Machine-learning estimates, not calculations

surrogate r²SCAN+rVV10 predicts that Pnma LaInO3(001) on Imma SiB3(010) has a work of separation (WoS) of 2.15 J/m2.
surrogate r²SCAN+rVV10 gives YGa2(10-11) (P6/mmm) on a RuAl(110) (Pm-3m) substrate a work of separation (WoS) of 3.1 J/m2.
surrogate r²SCAN+rVV10 gives NbSi2(10-10) (P6222) on a CsPbBr3(110) (Pm-3m) substrate (remark: this method failed a lab check: work of separation) a work of separation (WoS) of 1.06 J/m2.
surrogate r²SCAN+rVV10 predicts that R-3m RbSmO2(0001) on R-3m KLuS2(0001) has a work of separation (WoS) of 0.7 J/m2.
surrogate r²SCAN+rVV10 predicts that Cr3C(010) (Pnma) on a Sr2TiO4(110) (I4/mmm) substrate (remark: this method failed a lab check: work of separation) has a work of separation (WoS) of 2.28 J/m2.
surrogate r²SCAN+rVV10 gives BaTe(100) (Fm-3m) on a SrN2O6(100) (Pa-3) substrate a work of separation (WoS) of 0.3 J/m2.
surrogate r²SCAN+rVV10 gives HfTe2(0001) (P-3m1) on a ZnGeAs2(110) (I-42d) substrate (remark: this method failed a lab check: work of separation) a work of separation (WoS) of 0.22 J/m2.
surrogate r²SCAN+rVV10 gives Ni2Ge(001) (Pnma) on a LiOH(001) (P4/nmm) substrate (remark: this method failed a lab check: work of separation) a work of separation (WoS) of 0.56 J/m2.
surrogate r²SCAN+rVV10 predicts that CaSnO3(01-12) (R-3) on a BP(110) (F-43m) substrate has a work of separation (WoS) of 1.11 J/m2.
surrogate r²SCAN+rVV10 predicts that Ti5Si3(0001) (P63/mcm) on a Pt2Ge(10-10) (P-62m) substrate has a work of separation (WoS) of 4.43 J/m2.
surrogate r²SCAN+rVV10 predicts that NdTe(100) (Fm-3m) on a MgAu(110) (Pm-3m) substrate has a work of separation (WoS) of 1 J/m2.
surrogate r²SCAN+rVV10 gives ZrSi2(021) (Cmcm) on a HfSe3(001) (P21/m) substrate (remark: this method failed a lab check: work of separation) a work of separation (WoS) of 0.78 J/m2.